Machine-learning estimates, not calculations

{"compound": "SiC", "space_group": "P63mc", "system": "interstitial As atom carrying total charge +1, 4H", "method": "ML-predicted r2SCAN", "migration energy [eV]": 2.53}
{"compound": "monoclinic HfO2", "space_group": "P21/c", "system": "C on O's site next to interstitial Na", "method": "ML-HSE06", "binding energy (positive if they attract) (between neutral defects) [eV]": 3.25}